compound; symmetry; system; method; result
monoclinic ScGa3N4; Pm; -; ML-r2SCAN+rVV10; mean lattice thermal conductivity with one isotope of each element at 300 K by the Boltzmann equation in r2SCAN 77 W/(m K)
triclinic InCd2ScCs2Te6; P1; T/K = 300; ML-r2SCAN+rVV10; isotopically pure lattice thermal conductivity 0.33 W/(m K)
Ga3SeCl3; R-3; at 300 K; ML-r2SCAN+rVV10; isotopically pure lattice thermal conductivity 1.85 W/(m K)
trigonal HgMgSeS; P3m1; T/K = 300; ML-r2SCAN+rVV10; isotopically pure lattice thermal conductivity 2.09 W/(m K)
Eu2O3; Pnma; at 300 K; ML-r2SCAN meta-GGA; isotopically pure lattice thermal conductivity 3.9 W/(m K)
monoclinic InF3; C2/m; -; ML-r2SCAN meta-GGA; mean lattice thermal conductivity with one isotope of each element at 300 K by the Boltzmann equation in r2SCAN 2.73 W/(m K)
tetragonal MgCu2GeTe4; I-42m; T/K = 300; ML-r2SCAN+rVV10; isotopically pure lattice thermal conductivity 6.4 W/(m K)
Mg(AsF6)F; P-1; at 300 K; ML-r2SCAN meta-GGA; isotopically pure lattice thermal conductivity 2.01 W/(m K)